GaInCaBaS$_6$ (space group I-4) / ML-r²SCAN / energy-harvesting figure of merit FOM_max: 1.98 GPa
Ac$_2$SrSe$_4$ (space group I-42d) / ML-r2SCAN+rVV10 and r2SCAN / energy-harvesting figure of merit FOM_max: 0.83 GPa
Gd$_4$Te$_3$Se$_9$N$_{20}$ (space group P2$_1$2$_1$2$_1$) / ML-r²SCAN / energy-harvesting figure of merit FOM_max: 0.46 GPa
Bi$_6$Sr$_4$O$_{13}$ (space group Amm2) / ML-r²SCAN / energy-harvesting figure of merit FOM_max: 2.15 GPa
RbH$_2$PO$_4$ (space group Pna2$_1$) / ML-r²SCAN / energy-harvesting figure of merit FOM_max: 0.29 GPa
GaCaGeH (space group P3m1) / ML-r²SCAN / energy-harvesting figure of merit FOM_max: 1.08 GPa
YKP$_2$Se$_6$ (space group P2$_1$2$_1$2$_1$) / ML-r²SCAN / energy-harvesting figure of merit FOM_max: 0.09 GPa
ordered Zn$_{0.5}$Cd$_{0.5}$S (space group Cm) / ML-r²SCAN / energy-harvesting figure of merit FOM_max: 1.04 GPa
SrGe$_6$C$_8$ (space group Imm2) / ML-r²SCAN / energy-harvesting figure of merit FOM_max: 2.76 GPa
SrCa3GeSe3O15 (space group Imm2) / ML-r²SCAN / energy-harvesting figure of merit FOM_max: 2.51 GPa
Ag$_2$Al$_3$KGe$_3$S$_{12}$ (space group Cmc2$_1$) / ML-r2SCAN+rVV10 and r2SCAN / energy-harvesting figure of merit FOM_max: 0.85 GPa
KBiSeO$_4$Br$_2$ (space group P2$_1$2$_1$2$_1$) / ML-r²SCAN / energy-harvesting figure of merit FOM_max: 0.46 GPa
Pd2In2SiS6 (space group Cc) / ML-r²SCAN / energy-harvesting figure of merit FOM_max: 2.13 GPa
tetragonal AcYCu₂O₂Se₂ (space group P4mm) / ML-r²SCAN / energy-harvesting figure of merit FOM_max: 4.11 GPa
ordered As$_2$Te$_{1.5}$Se$_{1.5}$ (space group Cm) / ML-r2SCAN+rVV10 and r2SCAN / energy-harvesting figure of merit FOM_max: 2.24 GPa
MoCrLuCaO$_6$ (space group Pc) / ML-r2SCAN+U and HSE06 / energy-harvesting figure of merit FOM_max: 0.71 GPa